# Surrogate-model predictions for materials that may not exist (not simulated directly)

ML-r2SCAN+rVV10 run on F-43m GaN(100) on P-4m2 Si3Ge(112) [diamond structure (110)] finished: interface dipole potential step ΔV = 1.22 eV
ML-r2SCAN+rVV10 run on cubic Ir (110)/cubic RbF (100) finished: interface dipole potential step ΔV = 3.01 eV
ML-r2SCAN+rVV10 run on cubic Ni3Ge (110)/trigonal B2O3 (01-11) finished: interface dipole potential step ΔV = 0.00 eV
ML-r2SCAN+rVV10 run on hexagonal MoS2 (0001)/cubic Rb2PtCl6 (111) finished: interface dipole potential step ΔV = 0.19 eV